At the ML-DFT-r2SCAN level, Al2O3 covered by Zr3Tl (remark: a learned potential made the glass; this method failed a lab check) shows an EWF of 3.77 eV.